Rough figures, taken from calculations and perturbed at random.

For reference, the approximate r2SCAN with HSE06 band edges hole barrier for the ZrOs2/AlN(10-10) interface (remark: this method failed its lab check) is about 2.82 eV.
The electron barrier from the first layer into the second for PbZrO3/BaZrO3 on BaZrO3(001) (remark: this method failed a lab check: barrier for electrons), according to approximate dielectric-dependent hybrid+SOC, is 1.2 eV.
The approximate r2SCAN functional places the migration barrier (within the (0 0 1) plane) for S hopping between interstitial positions in La2O3 (No. 164, hexagonal, q = -2) (remark: In r2SCAN a form with the displaced host atom further from the guest, or the host further rearranged, lies up to 1.2 eV below the lowest compact form; The lowest form's or the saddle's largest moves, in the smaller cell and then in HSE06, add up to over 0.8 Å, so HSE06's value is less sure) at about 0.88 eV.
Density functional theory with approximate r2SCAN puts the transition level above valence band (+2/0) for the (Ge(Al) + H(i)) complex in AlN at about 2.18 eV.
With exchange and correlation described by approximate r2SCAN, the segregation energy (from the interior of Al0.25Ga0.75As) for antimony substituted for arsenic at the interface of Al0.25Ga0.75As grown on GaAs(001) (2D concentration of 1.56×10¹⁴ atoms per cm²) is about -0.08 eV.
Applied to sulfur substituted for arsenic at the interface of In0.5Al0.5As grown on In0.5Ga0.5As(001) (2D concentration of 1.44×10¹⁴ atoms per cm²), approximate HSE06 gives the partition energy (inside In0.5Al0.5As less inside In0.5Ga0.5As) as about 0.00 eV.
